Properties predicted by machine learning for possibly hypothetical materials (not calculations):

With an ML model of a dielectric-dependent hybrid + SOC, we obtain for the β-Ga0.5Al1.5O3/β-Al1.25In0.25Ga0.5O3 heterojunction grown on β-Lu2O3(−201) (remark: this method failed a lab check) an electron barrier from the first layer into the second of -0.45 eV. Calculations on the Ca0.5Sr0.5TiO3/PbSnO3 heterojunction grown on YScO3(001) with an ML model of a dielectric-dependent hybrid + SOC (remark: this method failed a lab check) yield an electron barrier from the first layer into the second of -0.03 eV.